Surrogate-model predictions

## Pnma AlO2H(100) on Pm-3m CsBr(100)
ML-r2SCAN+rVV10 results
work of separation per unit area: 0.4 J m⁻²